formula, theory, remark, work of separation W_sep [J m⁻²]
Al3Sc (111)/BaO-terminated cubic perovskite-type BaTiO3 (001) interface, ML-r²SCAN+rVV10, this method failed a lab check, 0.78
Ag (111)/wurtzite-type AlN (11−20) interface, ML-r²SCAN+rVV10, this method failed a lab check, 1.19
AgMg (110)/fluorite-type BaF2 (111) interface, ML-r²SCAN+rVV10, this method failed a lab check, 0.56
Ni (001)/rhenium diboride-type ReB2 (10−10) interface, ML-r²SCAN+rVV10, this method failed a lab check, 5.11
Cr (110)/thortveitite-type Y2Si2O7 (110) interface, ML-r²SCAN+rVV10, this method failed a lab check, 1.44
Ru(0001) on HfSiO4(101) (zircon structure), ML-r²SCAN+rVV10, this method failed a lab check, 1.39
Cr (110)/C40-type VSi2 (11−21) interface, ML-r²SCAN+rVV10, this method failed a lab check, 4.08
Co(0001) on ReB2(11−20) (rhenium diboride structure), ML-r²SCAN+rVV10, this method failed a lab check, 4.88
CuPd (110)/O-terminated delafossite-type PtCoO2 (0001) interface, ML-r²SCAN+rVV10, this method failed a lab check, 2.81
Tl(0001) on Ga2O3(0001) (corundum structure), ML-r²SCAN+rVV10, this method failed a lab check, 0.81
Ta (110)/CrB-type TaB (111) interface, ML-r²SCAN+rVV10, this method failed a lab check, 5.16
Al (001)/α-MoB-type MoB (112) interface, ML-r²SCAN+rVV10, this method failed a lab check, 3.15
W(110) on Pb-ended PbTiO3(100) (tetragonal perovskite structure), ML-r²SCAN+rVV10, this method failed a lab check, 1.28
Pd (001)/GeO2 (101) (rutile type) interface, ML-r²SCAN+rVV10, this method failed a lab check, 1.61
Au (001)/rock salt-type NbC (001) interface, ML-r²SCAN+rVV10, this method failed a lab check, 1.95
RuAl (110)/orthorhombic perovskite-type NaTaO3 (010) interface, ML-r²SCAN+rVV10, this method failed a lab check, 0.69